Values estimated by a neural network:

compound; space group; functional; enthalpy of formation [eV atom⁻¹]
Ga8Mo; I4/mmm; ML-GGA-PBEsol; 0.04
TaMnNbZnRu₄; I4mm; ML-r²SCAN; -0.38
CaIr₂Zn₂; P4/nmm; ML-r²SCAN; -0.37
C20H16N4O4; P-1; ML-r²SCAN; -0.14
La6ZnGa3; P21/m; ML-r²SCAN; -0.45
Si₅Se₉(C₂Se₄); C2; ML-r2SCAN+rVV10; -0.26
GdAlTeO₆; P3̄1c; ML-r²SCAN; -2.57
Y₇Cu₃₅B₃Rh₇; P2₁/c; ML-r²SCAN; -0.27
Cr₂Fe₂Bi₂IrO₁₄; P4̄; ML-GGA-PBEsol; -1.37
LaTbMgGa; R3; ML-r²SCAN; -0.37
potassium oxide; Fm3̄m; ML-r2SCANh; -1.15
SrIn2MgRh; R-3m; ML-r²SCAN; -0.47